YPtAsO6 (P312) by ML-r2SCAN meta-GGA -> modulus of rigidity (G) 81 GPa